Machine-learning estimates, not calculations

{"formula": "TiAl(101) (P4/mmm) on Pd2B(101) (Pnnm)", "xc": "ML-r2SCAN+rVV10", "work of separation per unit area [J m-2]": 4.09}
{"formula": "ZrTe(11-20) (P-6m2) on In(001) (I4/mmm)", "xc": "ML-r2SCAN+rVV10", "work of separation per unit area [J m-2]": 1.32}
{"formula": "TaP(001) (I41md) on K2Se(110) (Fm-3m)", "xc": "ML-r2SCAN+rVV10", "remark": "this method failed a lab check: work of separation", "work of separation per unit area [J m-2]": 1.19}
{"formula": "Fm-3m CaF2(111) on I41/amd LuPO4(100)", "xc": "ML-r2SCAN+rVV10", "work of separation per unit area [J m-2]": 1.07}
{"formula": "Co2MnGe(110) (Fm-3m) on CaI2(0001) (P-3m1)", "xc": "ML-r2SCAN+rVV10", "remark": "this method failed a lab check: work of separation", "work of separation per unit area [J m-2]": 0.36}
{"formula": "ZrB2(10-11) (P6/mmm) on WC(10-11) (P-6m2)", "xc": "ML-r2SCAN+rVV10", "work of separation per unit area [J m-2]": 3.86}
{"formula": "NbSe3(10-1) (P21/m) on Zn(0001) (P63/mmc)", "xc": "ML-r2SCAN+rVV10", "work of separation per unit area [J m-2]": 0.43}
{"formula": "TiSi2(010) (Cmcm) on Ac2O3(0001) (P-3m1)", "xc": "ML-r2SCAN+rVV10", "remark": "this method failed a lab check: work of separation", "work of separation per unit area [J m-2]": 1.73}
{"formula": "Sr(001) on MoN(10−11) (δ-MoN structure)", "xc": "ML-r2SCAN+rVV10", "remark": "this method has passed no lab check, and failed one on pairs that react", "interface separation energy [J m-2]": 1.92}
{"formula": "Pm-3n V3Sb(100) on Pm-3m ZrRu(100)", "xc": "ML-r2SCAN+rVV10", "work of separation per unit area [J m-2]": 4.48}
{"formula": "NdMg2(111) (Fd-3m) on Tc(0001) (P63/mmc)", "xc": "ML-r2SCAN+rVV10", "work of separation per unit area [J m-2]": 3.11}
{"formula": "NbIr(110) (P4/mmm) on Bi2TeO5(100) (Aem2)", "xc": "ML-r2SCAN+rVV10", "remark": "this method failed a lab check: work of separation", "work of separation per unit area [J m-2]": 2.18}
{"formula": "Pm-3m VRh3(100) on P63/mmc Ta4AlC3(0001)", "xc": "ML-r2SCAN+rVV10", "work of separation per unit area [J m-2]": 5.84}
{"formula": "Ag3Sn(001) (Pmmn) on SrGa4(112) (I4/mmm)", "xc": "ML-r2SCAN+rVV10", "work of separation per unit area [J m-2]": 1.3}
{"formula": "HfGeO4(001) (I41/a) on LiBr(100) (Fm-3m)", "xc": "ML-r2SCAN+rVV10", "work of separation per unit area [J m-2]": 0.38}
{"formula": "CuInTe2(110) (I-42d) on BN(110) (F-43m)", "xc": "ML-r2SCAN+rVV10", "work of separation per unit area [J m-2]": 0.31}